Task: estimate the ML-r2SCAN meta-GGA result for Pd5Ag2Au2 (P-1).
Answer: ω_p 4.57 eV

Q: What does ML-r2SCAN+rVV10 give for Rh(111) on ZrO2(101) (tetragonal zirconia structure) (remark: this method failed a lab check)?
A: The interfacial cleavage energy is 1.52 J/m2.

Q: What does ML-r2SCAN meta-GGA give for cubic GaF3 (Fd-3m, No. 227)?
A: The electron effective mass is 0.53 m_e.

Task: estimate the ML-r2SCAN with HSE06 band edges result for a Hf5Ga3/AlN(000-1) Schottky contact (remark: this method failed a lab check).
Answer: Schottky barrier to the conduction band 2.36 eV